Surrogate-model predictions (not first-principles results)

| Compound | Symmetry | System | Functional | Remark | Result |
|---|---|---|---|---|---|
| Ag14Co2S9 | P-1 | Co vacancy, in the growth that favours it most | ML-r²SCAN+rVV10 with HSE06 band edges | further charges may be stable | energy of defect formation with the Fermi level at the gap centre 1.0 eV |
| InAlN2 | Pmc21 | H in an interstitial position, Δμ at the growth limit of lowest defect ΔHf | ML-r²SCAN with HSE06 band edges | further charges may be stable | energy of defect formation with the Fermi level at the gap centre 0.8 eV |
| SnSe | Cmc21 | - | ML-r²SCAN+D4 | - | E_f -0.4 eV/atom |
| Hf6In22Al | Fm-3m | - | ML-DFT (r2SCAN) | without LO-TO splitting | highest phonon wavenumber at q = 0 (without LO–TO splitting) 202 1/cm |
| Lu3Al3Ga8(010) | Immm | - | an ML model of the study of adsorption in HSE06 (starting from r²SCAN's structures) | - | HSE06 ΔE_ads(H) -0.2 eV |
| InAmO3 | P63/mmc | - | ML-HSEsol | - | static k value 16 |
| ZnInGaO4 | Cmcm | substitutional N impurity at the O site | ML-hybrid DFT (HSE06) | further charges may be stable | (0/1−) level relative to the valence band maximum 1.1 eV |
| Ru(0001) on LiGaO2(010) (β-NaFeO2 structure) | - | - | ML-r²SCAN+rVV10 | this method failed a lab check | work of interfacial separation per unit area 1.7 J/m² |
| Sr2GeO3 | Pbca | (010) surface | ML-r²SCAN+rVV10 | - | surface formation energy 0.7 J/m² |
| InGaN2(100) [wurtzite (11-20)] grown on MgCN2(11-20) | - | - | ML-r²SCAN+rVV10 with HSE06 band edges | - | valence band offset Ev(film) − Ev(substrate) 0.8 eV |
| a-Si0.45Ta0.32Al0.23O2.045 | - | - | ML-hybrid DFT (HSE06) | a learned potential made the glass | estimated gap with tail states 4.9 eV |
| a-SiAlTiOxNy (Si:Al:Ti = 67:30:3, O:N = 60:40) | - | - | ML-hybrid DFT (HSE06) | a learned potential made the glass | estimated gap with tail states 3.6 eV |